# A fitted model's guesses for materials that may not exist (not calculations)

[ML-r2SCAN+rVV10] BiSrTaOx glass (Bi:Sr:Ta = 53:39:8) (remark: a learned potential made the glass): density = 6.9 g/cm³
[ML-r2SCAN+rVV10] Ag–Al–Sb glass (24 at.% Ag, 14 at.% Al and 62 at.% Sb) (remark: a learned potential made the glass): density = 6.6 g/cm³
[ML-r2SCAN+rVV10] HfLuSiTaOx glass (Hf:Lu:Si:Ta = 81:8:8:3) (remark: a learned potential made the glass): density = 8.9 g/cm³
[ML-DFT-r2SCAN] glassy Mo–Ti–W–B (54 at.% Mo, 8 at.% Ti, 7 at.% W and 31 at.% B) (remark: a learned potential made the glass): density = 9.2 g/cm³